Output of a DFT surrogate for possibly hypothetical materials (not simulated directly).

amorphous Ta83Ba8Ni5Ti4 oxide / ML-r2SCAN+rVV10 (remark: a learned potential made the glass) / ρ: 7.3 g/cc
amorphous Si22.5Al12Li1.8O63.8 / ML-r2SCAN+rVV10 (remark: a learned potential made the glass) / ρ: 2.4 g/cc
amorphous B20In13.7Ca7.9O58.4 / ML-r2SCAN+rVV10 (remark: a learned potential made the glass) / ρ: 4.2 g/cc
amorphous Hf61Zr26Y7Ti6 oxide / ML-r2SCAN+rVV10 (remark: a learned potential made the glass) / ρ: 7.9 g/cc
amorphous Hf21.3Al17.5O45.9N15.3 / ML-r2SCAN+rVV10 (remark: a learned potential made the glass) / ρ: 7.3 g/cc
amorphous Ba25.2Sc19.8O55 / ML-r2SCAN+rVV10 (remark: a learned potential made the glass) / ρ: 4.8 g/cc
amorphous Bi39Sb25Te36 / ML-r2SCAN+rVV10 (remark: a learned potential made the glass) / ρ: 6.8 g/cc
amorphous Ti81Mg19 oxide / ML-r2SCAN+rVV10 (remark: a learned potential made the glass) / ρ: 3.8 g/cc
amorphous Ge34Si24S36Bi6 / ML-r2SCAN+rVV10 (remark: a learned potential made the glass) / ρ: 3.5 g/cc
amorphous Al78B14Hf8 oxynitride with 9% N / ML-r2SCAN+rVV10 (remark: a learned potential made the glass) / ρ: 3.7 g/cc
amorphous P26.8Si2O71.1 / ML-r2SCAN+rVV10 (remark: a learned potential made the glass) / ρ: 2.5 g/cc
amorphous AsTeSe (atomic ratio As:Te:Se = 5:26:69) / ML-r2SCAN+rVV10 (remark: a learned potential made the glass) / ρ: 4.7 g/cc
amorphous GeTeS (atomic ratio Ge:Te:S = 52:25:23) / ML-r2SCAN+rVV10 (remark: a learned potential made the glass) / ρ: 4.8 g/cc
amorphous Al46Hf47Mo7 oxide / ML-r2SCAN+rVV10 (remark: a learned potential made the glass) / ρ: 6.7 g/cc
amorphous B51Sr49 oxide / ML-r2SCAN+rVV10 (remark: a learned potential made the glass) / ρ: 3.7 g/cc
amorphous Al32.1Si6.6O61.3 / ML-r2SCAN+rVV10 (remark: a learned potential made the glass) / ρ: 3.0 g/cc
amorphous Si23.7Al14.5O46.9N14.8 / ML-r2SCAN+rVV10 (remark: a learned potential made the glass) / ρ: 2.7 g/cc
amorphous Bi31.3Sc11O46.2N11.5 / ML-r2SCAN+rVV10 (remark: a learned potential made the glass) / ρ: 7.3 g/cc
amorphous MgHfSb (atomic ratio Mg:Hf:Sb = 63:16:21) / ML-r2SCAN+rVV10 (remark: a learned potential made the glass) / ρ: 4.7 g/cc
amorphous Si87Ta8Al5 oxynitride with 8% N / ML-r2SCAN+rVV10 (remark: a learned potential made the glass) / ρ: 2.8 g/cc
amorphous Mg80Y20 oxynitride with 33% N / ML-r2SCAN+rVV10 (remark: a learned potential made the glass) / ρ: 3.4 g/cc
amorphous Te23.9Nb6.2Bi2.6O67.3 / ML-r2SCAN+rVV10 (remark: a learned potential made the glass) / ρ: 5.6 g/cc
amorphous Sn19.5Al10.8In5.8O63.9 / ML-r2SCAN+rVV10 (remark: a learned potential made the glass) / ρ: 5.9 g/cc
amorphous CoNiWP (atomic ratio Co:Ni:W:P = 70:17:4:9) / ML-DFT (r2SCAN) (remark: a learned potential made the glass) / ρ: 9.2 g/cc
amorphous AsTeS (atomic ratio As:Te:S = 19:24:57) / ML-r2SCAN+rVV10 (remark: a learned potential made the glass) / ρ: 3.6 g/cc
amorphous InMgSe (atomic ratio In:Mg:Se = 30:14:56) / ML-r2SCAN+rVV10 (remark: a learned potential made the glass) / ρ: 5.1 g/cc
amorphous In31.7Ge6.9O61.4 / ML-r2SCAN+rVV10 (remark: a learned potential made the glass) / ρ: 6.5 g/cc
amorphous Hf71Si15In14 oxide / ML-r2SCAN+rVV10 (remark: a learned potential made the glass) / ρ: 8.1 g/cc
amorphous Hf47Ge24Ba22Si7 oxide / ML-r2SCAN+rVV10 (remark: a learned potential made the glass) / ρ: 6.6 g/cc
amorphous Al61Sr32B7 oxide / ML-r2SCAN+rVV10 (remark: a learned potential made the glass) / ρ: 3.4 g/cc
amorphous Nb61Sc23Zr16 oxynitride with 17% N / ML-r2SCAN+rVV10 (remark: a learned potential made the glass) / ρ: 4.9 g/cc
amorphous In19.7Sn7.4W4.2Ti3.9O64.8 / ML-r2SCAN+rVV10 (remark: a learned potential made the glass) / ρ: 6.6 g/cc